Machine-learning estimates, not calculations

Compound & Functional & Remark & Work of separation [J/m²] \\
\hline
Pm-3m FeRh(110) on P-6m2 GaSe(0001) & ML-predicted r2SCAN+rVV10 & this method failed a lab check: work of separation & 0.6 \\
P4/nmm TaMoN(001) on I-42d CuInTe2(001) & ML-predicted r2SCAN+rVV10 & this method failed a lab check: work of separation & 0.9 \\
rhombohedral RbErO$_2$ (0001) deposited on NaCl-type TbN (100) & ML-predicted r2SCAN+rVV10 & - & 0.2 \\
tetragonal NbPd$_3$ (101) deposited on hexagonal LaCu$_2$ (10-10) & ML-predicted r2SCAN+rVV10 & - & 4.3 \\
cubic Li$_2$S (110) deposited on double perovskite Ca$_3$WO$_6$ (10-1) & ML-predicted r2SCAN+rVV10 & - & 1.2 \\
hexagonal Mg (0001) deposited on β-Co (111) & ML-predicted r2SCAN+rVV10 & - & 2.7 \\
monoclinic Ta$_2$Se$_3$ (10-1) deposited on delafossite PtCoO$_2$ (01-12) & ML-predicted r2SCAN+rVV10 & - & 0.7 \\
tetragonal BaTe$_3$ (001) deposited on cubic LaN (100) & ML-predicted r2SCAN+rVV10 & - & 0.7 \\
orthorhombic perovskite SrNbO$_3$ (010) deposited on hexagonal Nb$_2$GaC (0001) & ML-predicted r2SCAN+rVV10 & - & 2.9 \\
tetragonal SrO$_2$ (001) deposited on cubic PtP$_2$ (100) & ML-predicted r2SCAN+rVV10 & - & 1.7 \\
hexagonal Cd (0001) deposited on hexagonal LaZn$_5$ (10-10) & ML-predicted r2SCAN+rVV10 & - & 1.8 \\
cubic NiAl (111) deposited on cubic CsBr (110) & ML-predicted r2SCAN+rVV10 & this method failed a lab check: work of separation & 0.5 \\
C2221 Y3TaO7(010) on Pnma CaTiO3(010) & ML-predicted r2SCAN+rVV10 & - & 1.3 \\
rutile-type IrO$_2$ (101) deposited on antifluorite Rh$_2$P (111) & ML-predicted r2SCAN+rVV10 & - & 2.2 \\
trigonal Ta$_2$C (01-11) deposited on hexagonal CuScO$_2$ (10-10) & ML-predicted r2SCAN+rVV10 & this method failed a lab check: work of separation & 2.4 \\
Fm-3m Cu(111) on F-43m GaAs(110) & ML-predicted r2SCAN+rVV10 & this method failed a lab check: work of separation & 1.7 \\